Estimates, from a fitted model

Columns: ML-estimated Young's modulus [GPa]; ML-estimated melting point [K]
Ru6Al5Si: 289, 2200
NbVFe: 218, 1700
HfZr4Si5: 248, 2600
Fe3SnGe2: 164, 1300
Re0.6Rh0.4: 477, 2600
SnSiO4: 195, 1800
Ti6As: 161, 1700
SmCo4Cu: 121, 1400